RaV6Cr2O6F12 (space group P21/c, monoclinic) was studied in ML-r²SCAN+U (remark: without LO-TO splitting), where its top zone-centre optical mode equals 691 1/cm.

Within an ML model of a dielectric-dependent hybrid + SOC, the YxBi1−xLuO3 (x = 0.5)/BaZrO3 heterojunction, strained to Ba0.5Ca0.5Hf0.75Ge0.25O3 (001) (remark: this method failed a lab check) is found to have a VBM of Y0.5Bi0.5LuO3 relative to BaZrO3 of 1.44 eV.

La2Fe2PN3 (space group P63/mmc, hexagonal) was studied in ML-DFT-PBEsol, where its formation energy equals -1.00 eV per atom.

Within ML-r²SCAN+rVV10 with HSE06 band edges, an YScO3(001)/SrO(100) stack is found to have a VBM of YScO3 relative to SrO of -0.17 eV.

Within ML-DFT-r2SCAN, melt-quenched amorphous AsSeS (atomic ratio As:Se:S = 40:34:26) (remark: a learned potential made the glass) is found to have a static relative permittivity ε_r of 10.0.

Within ML-r²SCAN+U, Mn3Cr(PO4)4 (space group Pm) is found to have an effective mass of holes of 2.85 m_e.

Within ML-DFT-HSE06, Si on the Al site in InAlTe3 (space group Cc, monoclinic) (remark: further charges may be stable) is found to have a charge-state transition level (0/+) referenced to the VBM of 1.24 eV.

Within ML-DFT-r2SCAN, Mo9FeGa6 (space group I4/m) is found to have a plasma frequency of 2.32 eV.